# Values estimated by a neural network for possibly hypothetical materials (not first-principles results)

When cubic LuFe3Si (Pm-3m, cubic) is calculated with ML-r2SCAN meta-GGA, the compression modulus is 119 GPa. When RbTmZrMo7PdSe20 (Cm) is calculated with ML-r²SCAN+rVV10, the compression modulus is 34.0 GPa.